- tetragonal Rb$_{2}$KHTe (space group P4/mmm, tetragonal): ML-r2SCAN shifted to the HSE06 gap+SOC ordinary refractive index at 589 nm 2.04
- orthorhombic Sr$_{2}$MnTe$_{6}$ (space group Amm2, orthorhombic): ML-r2SCAN Fermi-level DOS including spin-orbit effects 0.194 per eV per atom
- orthorhombic Ti$_{3}$Sn$_{12}$TeO$_{32}$ (space group Fmmm, orthorhombic): ML-r2SCAN shifted to the HSE06 gap refractive index extrapolated to infinite wavelength 2.13
- Zr3TiO8 (space group Pmna): ML-r2SCAN+SOC spin-splitting parameter α of the conduction band 0.0000 eV Å